compound & symmetry & functional & transverse sound speed [km/s] \\
\hline
cubic LiCo5Sb8 & F-43m & ML-r2SCAN & 2.39 \\
monoclinic K2Mn(SO4)F3 & P21/c & ML-r2SCAN+U & 2.23 \\
LaSi3Pd3Pt3 & Pnma & ML-r2SCAN & 2.13 \\
monoclinic Zr2NiSn2 & C2/m & ML-r2SCAN & 2.54 \\